Surrogate-model predictions

* monoclinic Zn2V2O7(021) deposited on cubic BaF2(110): ML-r2SCAN+rVV10 W_sep 0.5 J m-2
* cubic Ba3SnO(110) deposited on fluorite-type NiSi2(110): ML-r2SCAN+rVV10 W_sep 1.2 J m-2
* rhombohedral HgIn(11-20) deposited on orthorhombic TaNi3(010): ML-r2SCAN+rVV10 W_sep 3.3 J m-2
* R-3m MoB2(10-11) on Pnma BiF3(100): ML-r2SCAN+rVV10 (remark: this method failed a lab check: work of separation) W_sep 1.8 J m-2
* monoclinic Cu2SiSe3(010) deposited on tetragonal CuAlS2(110): ML-r2SCAN+rVV10 W_sep 1 J m-2
* Ce(001) on YB-ended YB2(11−21) (aluminium diboride structure): ML-r2SCAN+rVV10 (remark: this method has passed no lab check, and failed one on pairs that react) W_sep 2.6 J m-2
* F-43m GaN(110) on Fd-3m La2Hf2O7(110): ML-r2SCAN+rVV10 W_sep 0.8 J m-2
* Pmn21 WTe2(001) on P63/mmc Re(0001): ML-r2SCAN+rVV10 W_sep 1.6 J m-2
* cubic ZrRu(111) deposited on cubic LaCd(110): ML-r2SCAN+rVV10 W_sep 3.3 J m-2
* hexagonal Nb2GaC(0001) deposited on hexagonal AlB2(0001): ML-r2SCAN+rVV10 W_sep 6.9 J m-2
* Im-3m Cr(110) on Cmc21 Ag5SbS4(110): ML-r2SCAN+rVV10 (remark: this method failed a lab check: work of separation) W_sep 2.5 J m-2
* Fd-3m YPt2(100) on R-3m B13C2(01-12): ML-r2SCAN+rVV10 W_sep 4.1 J m-2
* hexagonal MgB2(10-10) deposited on half-Heusler NdPdBi(110): ML-r2SCAN+rVV10 (remark: this method failed a lab check: work of separation) W_sep 2.5 J m-2
* rhombohedral Y6WO12(01-12) deposited on cubic Ag2O(110): ML-r2SCAN+rVV10 W_sep 1.4 J m-2
* orthorhombic MgTe2O5(001) deposited on pyrochlore Ca2Nb2O7(110): ML-r2SCAN+rVV10 W_sep 0.5 J m-2
* cubic Fe(111) deposited on orthorhombic YGe(010): ML-r2SCAN+rVV10 W_sep 2.9 J m-2